Crystal, Space group, System, Functional, Remark, Result
As1 F1 Li1 O4 V1, "P-1, No. 2", -, ML-r2SCAN+U+rVV10, -, formation energy -2.23 eV per atom
C5H10N2O, "Cc, No. 9", -, ML-r2SCAN+rVV10, -, bulk modulus K 13.7 GPa
barium monoxide, "P6_3/m, No. 176", -, ML-r2SCAN and r2SCAN+rVV10, -, clamped-ion dielectric permittivity ε(∞) 3.56
As4 Cr3 Ir1 O12, "I-4, No. 82", -, "ML-HSE06, on the structure from r2SCAN+U", -, clamped-ion dielectric permittivity ε(∞) 4.28
Cs4BeGa12Sb6P4, I-43m, -, ML-HSE06, -, predicted band gap E_g 1.21 eV
Nb2 O9 Ra3 Zn1, "P-3m1, No. 164", "(10-11) slab, from the bulk band edges", ML-HSE06, -, ionisation energy 6.19 eV
Cu2CdSiTe4, I-42m, N on Te's site, ML-DD-RSH-CAM, further charges may be stable, E(0/-) - E_VBM 0.05 eV
C12 Ge1 Rh5 Tb8 V3, "R3, No. 146", (11-20) slab, ML-r2SCAN, -, vacuum work function 3.06 eV
Ba3 C9 F6 Sr1, "P-1, No. 2", -, ML-r2SCAN, -, plasma frequency ω_p 2.76 eV
"SrHfxSn1−xO3 (x = 0.5)/BaTiO3, strained to K0.5Ag0.5TaO3 (001)", -, -, an ML model of a dielectric-dependent hybrid + spin-orbit coupling, this method failed a lab check, valence-band offset (SrHf0.5Sn0.5O3 minus BaTiO3) -1.00 eV
Ca1 Nb1 O6 Sb1, "P-31c, No. 163", evaluated at temperature T = 300 K, ML-r2SCAN, -, k_L (no isotope scattering) 5.7 W/m·K
CuGaSe2(103) (I-42d) on top of BaCeO3(010) (Pnma), -, -, ML-r2SCAN+rVV10, this method failed a lab check, W_sep 0.96 J/m2
Bi1 Ga1 Mn1 O6, "P-31c, No. 163", -, ML-r2SCAN+U and HSE06, -, total (electronic + ionic) dielectric constant 17.5
"amorphous germanium-arsenic-phosphorus-selenium (17 at.% Ge, 34 at.% As, 10 at.% P and 39 at.% Se)", -, -, ML-r2SCAN with HSE06's shift, a learned potential made the glass; this method failed a lab check, predicted Tauc gap 1.18 eV
"Al0.875Ga0.125P0.8125Sb0.1875/GaP, strained to AlP (001)", -, -, ML-HSE06 + spin-orbit coupling, this method failed a lab check, valence-band offset (Al0.875Ga0.125P0.8125Sb0.1875 minus GaP) 0.20 eV
"Al(100) (Fm-3m) on top of AuSn(10-10) (P6_3/mmc), fit 4", -, -, ML-r2SCAN+rVV10, this method failed a lab check, W_sep 1.50 J/m2
interface between a-Si0.7Dy0.3O2 and 4H-SiC, -, -, ML-r2SCAN with hybrid band edges, a learned potential made the glass; this method failed a lab check; 4f levels left out, electron barrier height 2.14 eV
CdCl2·H2O, "C2/m, No. 12", (001) slab, ML-r2SCAN, -, surface formation energy 0.10 J/m2
Ba9 O17 Pt2 Sn2, "P-3m1, No. 164", "V_Ba defect, defect formation energy minimized over growth conditions", ML-r2SCAN with HSE06 band edges, further charges may be stable, defect formation energy with E_F halfway between the VBM and CBM 0.01 eV
amorphous Ge36Zn14S50, -, -, ML-r2SCAN+rVV10, a learned potential made the glass, density 3.66 g/cc
P5 Sb3 Si1 Sn3 Zn4, "P2_1, No. 4", -, ML-r2SCAN, -, clamped-ion dielectric permittivity ε(∞) 12.7
Cd3 P8 Si2 Sr1, "Cc, No. 9", "V_Cd^0 defect, under cadmium-rich conditions", ML-r2SCAN, -, E_f 2.08 eV
Ba3 Ca1 Ge8 Zn16, "P2/m, No. 10", -, ML-r2SCAN, -, plasma frequency ω_p 2.70 eV
ZrRu2/Ge(001) interface, -, -, ML-r2SCAN with HSE06 band edges, this method failed a lab check, Φ_Bn 0.45 eV
"BaTixGe1−xO3 (x = 0.5)/LaAlxSc1−xO3 (x = 0.5), strained to BaTiO3 (001)", -, -, an ML model of a dielectric-dependent hybrid + spin-orbit coupling, this method failed a lab check, valence-band offset (BaTi0.5Ge0.5O3 minus LaAl0.5Sc0.5O3) 0.13 eV
Hf1 P2 Ta1, "P6_3/mmc, No. 194", (10-11) slab, ML-r2SCAN+rVV10, -, vacuum work function 3.98 eV
amorphous Pt47Al41Ti9Hf3 oxide, -, -, ML-r2SCAN+rVV10, a learned potential made the glass, density 6.13 g/cc
cadmium(II) oxide, "Fm-3m, No. 225", "N_O defect, defect formation energy minimized over growth conditions", ML-r2SCAN with HSE06 band edges, further charges may be stable, defect formation energy with E_F halfway between the VBM and CBM 2.87 eV
Ba17 Bi3 Ir2 Mg3 O34, "P-1, No. 2", -, ML-r2SCAN, -, clamped-ion dielectric permittivity ε(∞) 5.12
InGa2P3, Cc, Si on P's site, ML-r2SCAN+rVV10 with HSE06 band edges, further charges may be stable, E(0/-) - E_VBM 0.14 eV
lithium iridate, "C2/m, No. 12", -, ML-r2SCAN, -, bulk modulus K 116 GPa
Sc4CSb2, I4/mmm, "Sb and Sc on each other's sites, charge: 0", ML-r2SCAN, -, formation energy of a close antisite pair 5.63 eV